1. CaMgHg₂Br₈ [#24]: ML-r²SCAN+U+rVV10 shifted to the HSE06 gap absorption coefficient at 589 nm from direct transitions 0 per μm